# Output of a DFT surrogate (not first-principles results)

dysprosium tantalum gold oxide (Dy$_3$Ta$_{10}$Au$_3$O$_{31}$) (space group No. 157) was studied in ML-DFT-r2SCAN, where its E$_f$ equals -2.92 eV per atom.

Within ML-DFT-HSE06, beryllium gallium sulfide (BeGa$_2$S$_4$) (space group No. 121) is found to have a predicted band gap of 3.48 eV.

Within ML-DFT-HSE06, a (1 2 0)-oriented Ag$_2$MgGeSe$_4$ surface (space group No. 31) (from the bulk band edges) is found to have an ionisation energy of 5.89 eV.

Interstitial Cl in protoenstatite (MgSiO$_3$) was studied in an ML model of the study of a defect (r²SCAN, against HSE06's band edges) (remark: further charges may be stable), where its defect formation energy at mid-gap under the most favorable growth conditions equals 3.75 eV.

The (011) surface of Rb14As2Se9S15 (space group Pnma) was studied in ML-r²SCAN+rVV10, where its surface energy γ equals 0.28 J/m².

SmCrO4 (space group I41/amd) was studied in ML-r²SCAN+U, where its average electron effective mass equals 3.0 m_e.

Within ML-r²SCAN+U, β-CoSO$_4$ (at a temperature of 300 K) is found to have an isotopically pure lattice thermal conductivity of 3.00 W/m·K.

Within ML-DFT-HSE06, F on O's site in Sr2InNbO6 (space group P21/c) (remark: further charges may be stable) is found to have a (+/0) level relative to the valence band maximum of 4.34 eV.

Within ML-DFT-PBEsol, Ba$_2$SrSn$_{12}$Ge$_6$Bi$_6$ (space group No. 6) is found to have a bulk modulus B$_0$ of 39.9 GPa.

Within ML-DFT-r2SCAN, LiBaBeO(BO$_3$) (space group No. 159) is found to have a static dielectric constant ε$_0$ of 10.4.

barium niobium oxide (Ba$_3$Nb$_2$O$_8$) (space group No. 166) (at a temperature of 300 K) was studied in ML-DFT-r2SCAN, where its isotopically pure lattice thermal conductivity equals 1.11 W/m·K.

Pr$_2$Ta$_2$O$_7$Cl$_2$ (space group No. 12) was studied in ML-DFT-HSE06, where its clamped-ion dielectric permittivity ε(∞) equals 4.28.

AsVO$_5$ (space group No. 62) was studied in ML-DD-RSH-CAM with spin-orbit coupling, where its predicted band gap equals 5.54 eV.

Within ML-DFT-r2SCAN, CaTi(PO$_4$)$_2$ (space group No. 200) is found to have a static dielectric constant ε$_0$ of 18.2.

Within ML-RPBE, a (2 1 0)-oriented La$_3$CSb surface (space group No. 221) is found to have an energy of nitrogen adsorption with the revised Perdew–Burke–Ernzerhof (RPBE) functional of -1.79 eV.

A Zr dopant on a Nd site in Na$_5$Nd$_4$Si$_4$O$_{16}$F (space group No. 82) (under the most favorable growth conditions for the defect) was studied in ML-r²SCAN with HSE06 band edges (remark: further charges may be stable), where its defect formation energy at mid-gap equals -0.36 eV.